Properties predicted by machine learning for real and hypothetical materials (not simulated directly)

We ran ML-r²SCAN on Na₃B₃O₄(OH)₄ [Cc] and found that its gap to the next-higher conduction band is 1.3 eV.
When K₂Ca₄Y₂USn₂Cl₂₄ [P-1] is calculated with ML-r2SCAN+rVV10, the gap to the next-higher conduction band is 0.3 eV.